Output of a DFT surrogate for real and hypothetical materials:

Within ML-r²SCAN, Sc2InAl3 in Imma is found to have a ħω_p of 3.91 eV.
Y4GeCAs in Cmcm was studied in ML-r²SCAN, where its ħω_p equals 2.34 eV.
The (3 1 0) surface plane of BiF5 in I4/m (from the bulk band edges) was studied in ML-r²SCAN+rVV10, where its ionization potential (IP) equals 11.08 eV.
Within ML-HSE06+SOC, the Al0.25Ga0.75As0.75Sb0.25–magnesium telluride heterointerface, coherently strained to (001)-oriented MgTe (remark: this method failed a lab check) is found to have a valence band offset of the first layer with respect to the second layer of 1.34 eV.
Within ML-r²SCAN+rVV10, the (0001) surface plane of Cs4RbKBi2 in P-6m2 (from the bulk band edges) is found to have an ionization potential (IP) of 1.88 eV.
Within ML-r²SCAN, LaCuGa in P-62m is found to have a ΔHf of -0.46 eV per atom.
Within ML-r²SCAN with HSE06 band edges, Pt_Cu in BaCu2Se2 in Pnma (at the chemical potential limit most favorable to the defect) (remark: further charges may be stable) is found to have a formation energy ΔEf with the Fermi level at the center of the bandgap of 1.50 eV.
a-Si-Ge-O-N (cation ratio Si:Ge = 68:32, N/(N+O) = 0.32) was studied in ML-r²SCAN+rVV10 (remark: a learned potential made the glass), where its per-atom formation energy equals -1.92 eV per atom.
Sn on As's site in Sr3Si2As4 in C2/c (in the growth that favours it most) was studied in ML-r²SCAN+rVV10 with HSE06 band edges (remark: further charges may be stable), where its formation energy ΔEf with the Fermi level at the center of the bandgap equals 1.41 eV.
a-AlMgSiOx (Al:Mg:Si = 65:30:5) was studied in ML-r²SCAN with HSE06's shift (remark: a learned potential made the glass; this method failed a lab check), where its predicted Tauc optical gap equals 5.19 eV.
The (21-30) surface plane of NaI in P63mc was studied in ML-r²SCAN+rVV10, where its ionization potential (IP) equals 6.46 eV.
Within ML-r²SCAN, Ca3Zr3Ta4P6O34 in I41/amd is found to have a me* of 4.0 m0.